Neural-network predictions:

We ran ML-r²SCAN on Al3C4Y5 in C2/m and found that its formation energy is -0.47 eV per atom.
When Al2Ga4Sr3 in P-6m2 is calculated with ML-r²SCAN, the shear modulus is 34.3 GPa.